Values estimated by a neural network for known or invented materials:

Compound  Symmetry  Method  Electronic contribution to the dielectric constant
trigonal Ba2(SO4)2·H2O  P3_121  ML-r²SCAN  2.51
trigonal potassium manganese neptunium oxide KMnNpO6  P312  ML-HSE  3.99
triclinic Ba4SbAsO  P-1  ML-r²SCAN  7.45
CaCu2O2  C2/c  ML-r²SCAN  5.75
GeSeO3·H2O  P212121  ML-r²SCAN  3.00
tetragonal beryllium aluminum zirconium nitride BeAl2ZrN4  I-42m  ML-HSE  5.09
orthorhombic rubidium copper telluride RbCuTe  Imma  ML-r2SCAN and r2SCAN+rVV10  5.27
monoclinic MnBiTeO6  P2_1/c  ML-r2SCAN+U and HSE06  4.78